Surrogate-model predictions for possibly hypothetical materials (not first-principles results)

ML-r2SCAN predicts that ScTa2Al4 (space group I4/mmm) has a bulk resistivity at room temperature of 21 uOhm cm.

ML-PBEsol predicts that YFe6Ge6 (space group P6/mmm) has a bulk resistivity at room temperature of 121 uOhm cm.

ML-r2SCAN predicts that Sc4Rh7Si6 (space group Im-3m) has a bulk resistivity at room temperature of 48 uOhm cm.

ML-PBEsol predicts that Dy3Zr21Ni32 (space group Fmm2) has a bulk resistivity at room temperature of 99 uOhm cm.